Values estimated by a neural network for real and hypothetical materials (not first-principles results)

K2NaMg2NpS6 [Pc]
functional: ML-DFT-HSE06
estimated energy band gap: 1.8 eV

Na2CsNbS4 [Fddd], titanium on the niobium site
functional: ML-r2SCAN+rVV10 with HSE06 band edges
remark: further charges may be stable
charge-state transition level (−/0) referenced to the VBM: 1.1 eV

Ba2Sr [Immm]
functional: ML-DFT-r2SCAN
ΔHf: 0.0 eV atom⁻¹

Nb18AlGa2Ge3 [P2/m]
functional: ML-DFT-r2SCAN
ΔHf: -0.3 eV atom⁻¹